TiFeO4 in P21/c, monoclinic
functional: ML-HSE06
electronic dielectric constant: 8.1

Al16Pt7Hf6 in Fm-3m, cubic, Al/Pt site exchange, charge: 0
functional: ML-r²SCAN
formation energy of a close antisite pair: 1.64 eV

β-Ga2O3/β-Al0.25In0.5Ga1.25O3 heterostructure grown on β-Al0.25Ga1.75O3(001)
functional: an ML model of a dielectric-dependent hybrid + spin-orbit coupling
remark: this method failed a lab check
Ev(β-Ga2O3) - Ev(β-Al0.25In0.5Ga1.25O3): -0.22 eV

amorphous LuLaO3 on indium arsenide
functional: ML-r2SCAN with hybrid band edges
remark: a learned potential made the glass; this method failed a lab check
Ec(LuLaO3) - Ec(InAs): 3.29 eV

Pt2Ti3 in I4/mmm, tetragonal
functional: ML-r²SCAN
formation enthalpy: -0.79 eV/atom

bilayer AgTeCl
functional: ML-r2SCAN+rVV10
remark: this method failed a lab check
ideal work of separation: 0.350 J/m2

glassy Mg16.6Si13.9Ta7.2O62.3
functional: ML-r²SCAN
remark: a learned potential made the glass
formation energy per atom (ΔEf): -2.94 eV/atom

Sn3Ba2O8 in I41/a, tetragonal
functional: ML-r²SCAN
ε∞ (r2SCAN): 3.61

Ba2GaO3 in P1, temperature: 300
functional: ML-r²SCAN
mean κ_lat at 300 K with no phonon–isotope scattering (r2SCAN phonon BTE): 1.36 W m⁻¹ K⁻¹

PtCo2Nd2 in Immm, orthorhombic
functional: ML-r²SCAN
B0: 91 GPa

In0.125Al0.875Sb/Al0.75Ga0.25As0.25Sb0.75 on In0.46Al0.54As(001)
functional: ML-HSE06 + spin-orbit coupling
remark: this method failed a lab check
Ev(In0.125Al0.875Sb) - Ev(Al0.75Ga0.25As0.25Sb0.75): 0.21 eV

magnesium selenide/Al0.0625Ga0.9375Sb heterostructure grown on In0.25Al0.75Sb(001)
functional: ML-HSE06 + spin-orbit coupling
remark: this method failed a lab check
Ev(MgSe) - Ev(Al0.0625Ga0.9375Sb): -2.15 eV